Surrogate-model predictions

{"compound": "Ba2Nb5O9(001) with a NdMg2(100) overlayer", "method": "surrogate r²SCAN+rVV10", "work of separation W_sep [J/m²]": 2.03}
{"compound": "ErSb(100) with an IrGe(101) overlayer", "method": "surrogate r²SCAN+rVV10", "work of separation W_sep [J/m²]": 1.79}
{"compound": "P6/mmm SrAg5(0001) on Pm-3m PrMg(110)", "method": "surrogate r²SCAN+rVV10", "work of separation W_sep [J/m²]": 1.84}
{"compound": "cubic ZrO2(110) with a ZrB12(100) overlayer", "method": "surrogate r²SCAN+rVV10", "remark": "this method failed a lab check: work of separation", "work of separation W_sep [J/m²]": 2.07}
{"compound": "P-421c Pd4Se(100) on I-42d CaGeN2(001)", "method": "surrogate r²SCAN+rVV10", "remark": "this method failed a lab check: work of separation", "work of separation W_sep [J/m²]": 2.63}
{"compound": "NbO(100) with a ScGe(001) overlayer", "method": "surrogate r²SCAN+rVV10", "work of separation W_sep [J/m²]": 2.71}
{"compound": "Ni(001) on a rhombohedral perovskite-type LaAlO3(11−20) substrate", "method": "surrogate r²SCAN+rVV10", "remark": "this method failed a lab check: a work of adhesion's change between two substrates", "work of separation W_sep [J/m²]": 1.61}
{"compound": "Fm-3m Co2MnGa(100) on Fd-3m LaRu2(111)", "method": "surrogate r²SCAN+rVV10", "work of separation W_sep [J/m²]": 3.38}
{"compound": "Er(0001) with an YB2(10-11) overlayer", "method": "surrogate r²SCAN+rVV10", "work of separation W_sep [J/m²]": 2.66}
{"compound": "TaRuSb(110) with a Li(111) overlayer", "method": "surrogate r²SCAN+rVV10", "remark": "this method failed a lab check: work of separation", "work of separation W_sep [J/m²]": 2}
{"compound": "Pt(100) with a Co2MnSi(110) overlayer", "method": "surrogate r²SCAN+rVV10", "work of separation W_sep [J/m²]": 4.71}
{"compound": "I4/mcm Zr2Si(001) on P63/mmc Tc(0001)", "method": "surrogate r²SCAN+rVV10", "work of separation W_sep [J/m²]": 4.32}
{"compound": "Ni3Ge(100) with a HgIn(01-12) overlayer", "method": "surrogate r²SCAN+rVV10", "work of separation W_sep [J/m²]": 3.04}
{"compound": "Pm-3m YAg(110) on P4/mbm Ta3B2(110)", "method": "surrogate r²SCAN+rVV10", "work of separation W_sep [J/m²]": 3.4}
{"compound": "TmOI(001) with a RbLaS2(10-11) overlayer", "method": "surrogate r²SCAN+rVV10", "work of separation W_sep [J/m²]": 0.17}
{"compound": "Al(001) on a TiO2(001) (brookite type) substrate", "method": "surrogate r²SCAN+rVV10", "remark": "this method failed a lab check: a work of adhesion's change between two substrates", "work of separation W_sep [J/m²]": 1.32}
{"compound": "TaGe2(10-10) with a Nb2GaC(0001) overlayer", "method": "surrogate r²SCAN+rVV10", "work of separation W_sep [J/m²]": 3.82}
{"compound": "SrMg2N2(0001) with a rhombohedral InSe(0001) overlayer", "method": "surrogate r²SCAN+rVV10", "work of separation W_sep [J/m²]": 0.41}
{"compound": "Ba2ZnBi2(110) with a Ru2Si(100) overlayer", "method": "surrogate r²SCAN+rVV10", "remark": "this method failed a lab check: work of separation", "work of separation W_sep [J/m²]": 1.77}
{"compound": "cubic GeTe(100) with a TiSe2(0001) overlayer", "method": "surrogate r²SCAN+rVV10", "remark": "this method failed a lab check: work of separation", "work of separation W_sep [J/m²]": 0.33}
{"compound": "cubic PbTiO3(100) with a CaO(100) overlayer", "method": "surrogate r²SCAN+rVV10", "work of separation W_sep [J/m²]": 1.29}
{"compound": "Ca2GeO4(010) with an AlP(100) overlayer", "method": "surrogate r²SCAN+rVV10", "work of separation W_sep [J/m²]": 1.76}
{"compound": "CdSiAs2(101) with a CuSe2(101) overlayer", "method": "surrogate r²SCAN+rVV10", "remark": "this method failed a lab check: work of separation", "work of separation W_sep [J/m²]": 0.47}
{"compound": "Sc3InN(111) with a fcc Co(110) overlayer", "method": "surrogate r²SCAN+rVV10", "work of separation W_sep [J/m²]": 3.69}
{"compound": "AlF3(10-14) with a TiIr3(110) overlayer", "method": "surrogate r²SCAN+rVV10", "remark": "this method failed a lab check: work of separation", "work of separation W_sep [J/m²]": 0.81}
{"compound": "CaS(100) with a NaCl(110) overlayer", "method": "surrogate r²SCAN+rVV10", "work of separation W_sep [J/m²]": 0.47}
{"compound": "CaZrO3(100) with a ZnSnP2(110) overlayer", "method": "surrogate r²SCAN+rVV10", "work of separation W_sep [J/m²]": 1.31}
{"compound": "HfTe5(010) with a FePt(101) overlayer", "method": "surrogate r²SCAN+rVV10", "work of separation W_sep [J/m²]": 0.85}
{"compound": "HfTe3(001) with a Sn(101) overlayer", "method": "surrogate r²SCAN+rVV10", "work of separation W_sep [J/m²]": 0.64}
{"compound": "TiSi2(021) (Cmcm) with a NbPd3(101) overlayer", "method": "surrogate r²SCAN+rVV10", "work of separation W_sep [J/m²]": 4.13}
{"compound": "CuAu(101) on a wolframite-type ZnWO4(010) substrate", "method": "surrogate r²SCAN+rVV10", "remark": "this method failed a lab check: a work of adhesion's change between two substrates", "work of separation W_sep [J/m²]": 0.76}
{"compound": "Fm-3m CaO(100) on P4/nmm BaHfN2(001)", "method": "surrogate r²SCAN+rVV10", "work of separation W_sep [J/m²]": 0.52}